Machine-learning estimates, not calculations

Pnnm Zr2Se(010) on P-3m1 Sb2Te(0001) | ML-estimated r2SCAN+rVV10 | W_sep 1.83 J/m^2
P4/mmm TaRu(101) on P63mc BeO(11-20) | ML-estimated r2SCAN+rVV10 (remark: this method failed a lab check: work of separation) | W_sep 1.12 J/m^2
Al(001) on a NiSi(011) substrate | ML-estimated r2SCAN+rVV10 (remark: this method has passed no lab check, and failed one on pairs that react) | W_sep 2.44 J/m^2
I41/amd MoB(001) on P42/mnm Ti2N(110) | ML-estimated r2SCAN+rVV10 | W_sep 4.47 J/m^2
Pm-3m TmIn3(100) on Cmcm LaRh(010) | ML-estimated r2SCAN+rVV10 | W_sep 1.89 J/m^2
D0a Cu3Al(100)/orthorhombic NiGe(001) junction | ML-estimated r2SCAN+rVV10 | W_sep 2.58 J/m^2
tetragonal TiAlN2(001) [rock salt (100)]/cubic LaS(100) junction | ML-estimated r2SCAN+rVV10 | W_sep 1.04 J/m^2
hexagonal Cr2AlC(0001)/cubic ScS(100) junction | ML-estimated r2SCAN+rVV10 | W_sep 2.42 J/m^2